{"formula": "orthorhombic Hf₃Au₄Si₄(110) slab", "sg": "Immm, No. 71", "xc": "ML-DFT (r2SCAN)", "work function φ [eV]": 4.52}
{"formula": "cubic zinc selenate(100) slab", "sg": "F4̄3m, No. 216", "case": "from the bulk band edges", "xc": "ML-DFT (r2SCAN)", "VBM depth below vacuum [eV]": 8.70}
{"formula": "B2 thallium(I) chloride", "xc": "ML-r²SCAN+rVV10", "electron effective mass m* [mₑ]": 0.28}
{"formula": "hexagonal Ba₃(NdO₃)(PO₄)", "sg": "P6₃mc, No. 186", "xc": "ML-DFT (r2SCAN)", "total (electronic + ionic) dielectric constant": 16.0}
{"formula": "RhIn on AlP(110)", "xc": "ML-DFT (r2SCAN)", "interface energy per unit area [J/m2]": 0.81}
{"formula": "cubic ZnCu₃Ti₂P₂O₁₂", "sg": "Pn3̄, No. 201", "case": "neutral missing O atom, μ_O at the O-rich limit", "xc": "ML-DFT (r2SCAN)", "E_f [eV]": 3.92}
{"formula": "hexagonal chromium monosilicide", "sg": "P6₃/mmc, No. 194", "xc": "ML-DFT (LDA)", "bulk modulus B [GPa]": 212}
{"formula": "P63mc CdSe(10-10) on C2/c Ta2O5(110), fit 3", "xc": "ML-r²SCAN+rVV10 with HSE06 band edges", "hole barrier from the film into the substrate [eV]": 1.78}
{"formula": "monoclinic ZnGa₂TeO₆", "sg": "C2/c, No. 15", "xc": "ML-DFT (r2SCAN)", "electron effective mass m* [mₑ]": 1.30}
{"formula": "hexagonal Mg₂RhAl₃", "sg": "P6₃/mmc, No. 194", "xc": "ML-DFT (r2SCAN)", "shear modulus [GPa]": 58}
{"formula": "Pnnm RuP2(010) on F-43m InAs(110)", "xc": "ML-r²SCAN+rVV10 with HSE06 band edges", "hole barrier from the film into the substrate [eV]": -0.47}
{"formula": "monoclinic CaZnPtO₄", "sg": "C2/c, No. 15", "xc": "ML-DFT (r2SCAN)", "total (electronic + ionic) dielectric constant": 10.1}
{"formula": "Ti3AlC2 on 4H-SiC(000-1)", "xc": "ML-r²SCAN with HSE06 band edges", "remark": "this method failed a lab check", "electron Schottky barrier [eV]": 0.49}
{"formula": "orthorhombic Ca₃Be₅Ni₂O₁₀(110) slab", "sg": "Pmc2₁, No. 26", "xc": "ML-DFT (r2SCAN)", "VBM depth below vacuum [eV]": 4.02}
{"formula": "orthorhombic Ra₂In₂O₅", "sg": "Ima2, No. 46", "case": "interstitial Ra", "xc": "ML-r²SCAN with HSE06 band edges", "remark": "further charges may be stable", "E(0/1+) - E_VBM [eV]": 1.98}
{"formula": "monoclinic bismuth telluride", "sg": "C2/m, No. 12", "case": "Li interstitial", "xc": "an ML model of the study of a defect (r²SCAN+rVV10, against HSE06's band edges)", "remark": "further charges may be stable", "formation energy of the defect with the Fermi level at mid-gap, under growth conditions that favour it [eV]": 0.11}
{"formula": "hexagonal actinium chloride", "sg": "P6₃/m, No. 176", "case": "substitutional O impurity at the Cl site", "xc": "ML-hybrid DFT (HSE06)", "remark": "further charges may be stable", "E(0/1+) - E_VBM [eV]": 1.51}
{"formula": "tetragonal LiFeBr₄(001) slab", "sg": "I4̄, No. 82", "case": "from the bulk band edges", "xc": "ML-r²SCAN+U+rVV10", "VBM depth below vacuum [eV]": 7.74}
{"formula": "monoclinic Ba₂Pd₉Sb₃(101̄) slab", "sg": "C2/c, No. 15", "xc": "ML-DFT-PBEsol", "work function φ [eV]": 3.27}
{"formula": "amorphous SiO2/HfO2 with an oxide layer of 75% V and 25% Te", "xc": "ML-DFT (r2SCAN)", "remark": "a learned potential made the glass; this method failed a lab check; the HfO2 is largely crystalline", "Vt shift [V]": -0.474}
{"formula": "InₓAl₁₋ₓAs (x = 0.6875)/Al₀.₅₆₂₅Ga₀.₄₃₇₅As₀.₃₇₅Sb₀.₆₂₅ heterostructure on GaAs(001)", "xc": "ML-HSE06 + spin-orbit coupling", "remark": "this method failed a lab check", "hole barrier from the first layer into the second layer [eV]": -0.50}
{"formula": "monoclinic SrAl₆Ga₃Si₂Pt(101̄) slab", "sg": "Cm, No. 8", "xc": "ML-DFT (r2SCAN)", "γ_surf [J/m2]": 0.91}
{"formula": "triclinic Ag₆Mo₁₀O₃₃", "sg": "P1̄, No. 2", "case": "substitutional La impurity at the Ag site", "xc": "ML-hybrid DFT (HSE06)", "remark": "further charges may be stable", "E(0/1+) - E_VBM [eV]": 2.62}
{"formula": "amorphous Zn52Mg28Ti20 oxide", "xc": "ML-r²SCAN+rVV10", "remark": "a learned potential made the glass", "E-modulus [GPa]": 104}